Crystal; Theory; Interfacial dipole [eV]
TiS₂(0001)/Cu₂ZnGeS₄(001) junction; ML-r2SCAN+rVV10; 1.03
AlNbO₄(001)/CsGeI₃(112̄0) junction; ML-r2SCAN+rVV10; 0.30
Ta(100)/MgS(100) junction; ML-r2SCAN+rVV10; 1.43
Cu₃Al(001)/YOF(0001) junction; ML-r2SCAN+rVV10; 1.06
As₂Te₃(100)/CaCO₃(101̄4) junction; ML-r2SCAN+rVV10; -0.06
SnSe(100) [Pnma]/cubic ZnS(110) junction; ML-r2SCAN+rVV10; -0.49
KCuO₂(010)/MgGeAs₂(100) junction; ML-r2SCAN+rVV10; -1.59
SiC(110) [F4̄3m]/c-BN(111)B junction; ML-r2SCAN+rVV10; -0.08
Ni₃Sn₄(100)/Ca₃PN(110) junction; ML-r2SCAN+rVV10; 2.50
Sc₂O₂S(0001)/BaZrO₃(100) junction; ML-r2SCAN+rVV10; 0.82
Pnnm OsSb2(010) on Fd-3m Si(111); ML-r2SCAN+rVV10; -0.24
CaTiO₃(001)/Sb₂Te₃(0001) junction; ML-r2SCAN+rVV10; 0.07
SrCl₂(111)/NaRhO₂(0001) junction; ML-r2SCAN+rVV10; 0.45
Na₂HgO₂(110)/AlAs(110) junction; ML-r2SCAN+rVV10; -2.24
La₂O₂Se(011̄1)/ZnTe(100) junction; ML-r2SCAN+rVV10; -1.13
MoB(001)/Bi₂OS₂(001) junction; ML-r2SCAN+rVV10; 0.36